{"formula": "tetragonal CuPd4", "sg": "I4/m, #87", "xc": "ML-r²SCAN", "elastic constant (C11) [GPa]": 240}
{"formula": "tetragonal Ag3Mo6NaNi6Se17", "sg": "P4mm, #99", "xc": "ML-r²SCAN", "elastic constant (C11) [GPa]": 103}
{"formula": "rhombohedral CoCuGa2Sc4", "sg": "R-3m, #166", "xc": "ML-r²SCAN", "elastic constant (C11) [GPa]": 175}
{"formula": "monoclinic Ni4Pt3W", "sg": "C2/m, #12", "xc": "ML-r²SCAN", "elastic constant (C11) [GPa]": 381}
{"formula": "monoclinic AlB2S6Sc", "sg": "C2/c, #15", "xc": "ML-r²SCAN", "elastic constant (C11) [GPa]": 153}
{"formula": "monoclinic FO3SeY", "sg": "P2_1/c, #14", "xc": "ML-r²SCAN", "elastic constant (C11) [GPa]": 137}
{"formula": "trigonal As2Si2Y", "sg": "P-3m1, #164", "xc": "ML-r²SCAN", "elastic constant (C11) [GPa]": 126}
{"formula": "triclinic I4NNbOW", "sg": "P1, #1", "xc": "ML-r²SCAN", "elastic constant (C11) [GPa]": 41}